{"compound": "VCr2B6", "space_group": "#191", "method": "ML-r²SCAN", "plasma energy [eV]": 3.48}
{"compound": "CaIn2As2", "space_group": "#194", "method": "ML-r²SCAN", "shear elastic modulus [GPa]": 34.1}
{"compound": "K2TcN3(100) slab", "space_group": "#63", "method": "ML-r2SCAN+rVV10", "specific surface energy [J m-2]": 0.44}
{"compound": "Sc2B2N", "space_group": "#166", "method": "ML-r²SCAN", "shear elastic modulus [GPa]": 180}
{"compound": "Y2FeSe", "space_group": "Amm2", "method": "ML-r²SCAN", "formation energy [eV/atom]": -0.88}
{"compound": "Ba2Au4InSi3", "space_group": "#115", "method": "ML-r²SCAN", "plasma energy [eV]": 4.77}
{"compound": "MnFeNi6", "space_group": "P-6m2", "system": "(10-11) surface", "method": "ML-r²SCAN", "vacuum work function [eV]": 4.44}
{"compound": "Cu2CdGeTe4(001)/Nd2O2Te(102)", "method": "ML-r2SCAN+rVV10 with HSE06 band edges", "remark": "4f levels left out", "valence band discontinuity ΔEv (positive if higher in Cu2CdGeTe4) [eV]": 0.08}
{"compound": "amorphous Sn oxynitride with 11% N", "method": "ML-r2SCAN+rVV10", "remark": "a learned potential made the glass", "modulus of elasticity in tension [GPa]": 123}
{"compound": "Ba3SrAu4", "space_group": "Im-3m", "method": "ML-r²SCAN", "predicted energy band gap [eV]": 0.00}
{"compound": "VSb(ZrO4)2", "space_group": "P21/m", "method": "ML-HSE06", "electronic dielectric constant": 4.69}
{"compound": "Mn7AuN2", "space_group": "#123", "method": "ML-r²SCAN", "bulk resistivity at room temperature [micro-ohm cm]": 44.0}